Q: What does ML-r2SCAN+rVV10 with HSE06 band edges give for TiN(001) on SrSnO3(001) (orthorhombic perovskite structure)?
A: The electron barrier is -0.1 eV.